- C3Hf3W4Zr2 (C2/c, #15): ML-r²SCAN largest principal value of ω_p 2.91 eV
- AlC2Mo2Ti MAX phase: ML-r²SCAN opaque-surface solar absorptance α_sol 48.1 %
- Pr2CoGaO6 (C2/m): ML-r²SCAN+U (remark: 4f moments left out) largest atomic magnetic moment 2.44 μ_B
- Sc3SnTe (P4/nmm, #129): ML-r²SCAN wavelength of the dip in reflectivity 481 nm
- BNbO48Si22 (P1, #1): ML-r²SCAN+rVV10 mass per unit volume 2.59 g/cm^3
- CuGa8Nb8Zn7 (Amm2, #38): ML-r²SCAN width of the photon-energy range with hyperbolic dispersion 0.000 eV
- Be2Zn2Ge4As2P3N3 (P-1): ML-r²SCAN bulk modulus divided by modulus of rigidity 1.47
- AlCd2GeNaTe5 (C2, #5): ML-r²SCAN+rVV10 m*_h,∥c 1.07 m₀
- IrZr3 (Pm-3m, #221): ML-r²SCAN average phonon frequency ⟨ω⟩ 121 1/cm
- F5GdZn (P-4, #81): ML-r²SCAN with spin–orbit coupling valence-band spin-splitting coefficient α 0.0684 eV Å
- Ca8LuCr7F40 (P-1): ML-r²SCAN+U net magnetization 0.141 T
- Ba4Cl5P (I41/a, #88): ML-r²SCAN+rVV10 shifted to the HSE06 gap birefringence value (Δn) at λ = 589 nm 0.067